ML-r²SCAN gives ScFeIr(1 0 1) [Imma] an adsorption energy of CO by r2SCAN of -2.6 eV.
ML-r²SCAN+rVV10 predicts that V_C^× in Sn4(CO3)Cl6·H2O [P2_1/m] (C-rich) has a formation energy of 4.1 eV.
ML-r²SCAN gives Ti3Ir on amorphous Al2O3 with 7 O/nm² between them (remark: a learned potential made the glass) a unrelaxed work of separation of 2.9 J/m².
ML-HSE06 with spin–orbit coupling predicts that Hg0.3125Mg0.6875Te/Cd0.25Mg0.75Se0.25Te0.75 on CdTe(110) (remark: this method failed a lab check) has a hole barrier from the first layer into the second of 0.3 eV.
ML-r²SCAN+U on a learned potential's paths gives Cd migration by the vacancy mechanism in Cd2HfO4 [Pnma] (charge: 2, path: the easiest) a migration barrier of 0.7 eV.
ML-r²SCAN predicts that V_Ge^× in Y7Nb3Ge6 [I4/mcm] (Ge-rich) has a formation energy of 3.3 eV.
ML-HSE06 gives AlSb [F-43m] (remark: without LO-TO splitting) a highest zone-center phonon of 320 cm-1.
ML-r²SCAN predicts that CsTa(PO4)2 [P-3m1] has a bulk modulus of 40 GPa.
ML-r²SCAN+U predicts that Y2W2O7(0 1 1) [Imma] has an ionization potential of 4.2 eV.
ML-r²SCAN gives Cs2CaSiO4 [Pca2_1] a mean lattice thermal conductivity with one isotope of each element at 300 K by the Boltzmann equation in r2SCAN of 0.8 W/(m K).
ML-r²SCAN predicts that MgBr2(0001) [P-31m] has an ionization potential of 7.7 eV.
ML-r²SCAN+rVV10 predicts that C25H27Re3O4 [P1] has an electron effective mass of 16 m_e.
ML-HSE06 predicts that LiFeO2 [I4_1/amd] has an electronic permittivity of 5.0.
ML-r²SCAN gives Ti3Pt2Al [P4/mmm] a plasma frequency of 4.0 eV.
ML-r²SCAN on a learned potential's paths predicts that oxygen vacancy (V_O) diffusion in Ac2Ir2O7 [Fd-3m] (path: the easiest) has a migration barrier of 1.5 eV.
ML-HSE06 with spin–orbit coupling gives GaAs0.6875Sb0.3125/AlAs0.875Sb0.125 on Al0.25Ga0.75Sb(110) (remark: this method failed a lab check) a hole barrier from the first layer into the second of 0.5 eV.